ML-r²SCAN predicts that a neutral vacant Si site in Co₂Si (dicobalt silicide) (space group P6₃/mmc, hexagonal) (Si-rich) has a ΔEf of 2.22 eV.

ML-r²SCAN predicts that a neutral vacant N site in UThNa₂N₄ (space group P2/m, monoclinic) (N-rich) has a ΔEf of 2.89 eV.